Machine-learning estimates, not calculations

Q: What does ML-predicted r2SCAN+rVV10 give for a CoSi(110)/Pm(0001) stack?
A: The work of separation is 3.21 J/m².

Task: estimate the ML-predicted r2SCAN+rVV10 result for P-31m PbSb2O6(10-12) on Cmcm Ta3N5(110).
Answer: work of separation 1.47 J/m²

Q: What does ML-predicted r2SCAN+rVV10 give for a Bi<sub>2</sub>Ru<sub>2</sub>O<sub>7</sub>(110)/TiRe(110) stack?
A: The work of separation is 4.17 J/m².

Q: What does ML-predicted r2SCAN+rVV10 give for a Cu(111)/Ba<sub>2</sub>Nb<sub>5</sub>O<sub>9</sub>(001) stack?
A: The work of separation is 1.35 J/m².

Q: What does ML-predicted r2SCAN+rVV10 give for a Nb<sub>2</sub>Se<sub>3</sub>(10-1)/SiB<sub>3</sub>(010) stack (remark: this method failed a lab check: work of separation)?
A: The work of separation is 0.94 J/m².

Q: What does ML-predicted r2SCAN+rVV10 give for a Nb<sub>4</sub>N<sub>5</sub>(100)/MoB(001) stack?
A: The work of separation is 2.72 J/m².

Q: What does ML-predicted r2SCAN+rVV10 give for an AlTi<sub>4</sub>N<sub>3</sub>(0001)/ZrH<sub>2</sub>(101) stack?
A: The work of separation is 3.25 J/m².

Task: estimate the ML-predicted r2SCAN+rVV10 result for a Nb(111)/Si(100) stack (remark: this method failed a lab check: work of separation).
Answer: work of separation 4.34 J/m²

Task: estimate the ML-predicted r2SCAN+rVV10 result for a LiPd(0001)/Y<sub>2</sub>C(10-14) stack.
Answer: work of separation 2.76 J/m²

Q: What does ML-predicted r2SCAN+rVV10 give for R-3m PtCoO2(0001) on R-3m RbTbSe2(0001) (remark: this method failed a lab check: work of separation)?
A: The work of separation is 1.14 J/m².

Task: estimate the ML-predicted r2SCAN+rVV10 result for a LaCu<sub>2</sub>(10-11)/Ta(100) stack.
Answer: work of separation 2.89 J/m²

Task: estimate the ML-predicted r2SCAN+rVV10 result for a Nb<sub>3</sub>Pt(111)/DyH<sub>2</sub>(111) stack.
Answer: work of separation 2.81 J/m²